ScTe6Zr in Pm, monoclinic by ML-r2SCAN -> estimated band gap 0.00 eV